Surrogate-model predictions for possibly hypothetical materials (not simulated directly).

When LiSc3Al3CuO10 in I-42d is calculated with ML-r2SCAN meta-GGA, the electron band mass is 1.08 m0. We ran ML-r2SCAN meta-GGA on Tl2ThF6 in P-62m and found that its electron band mass is 0.75 m0.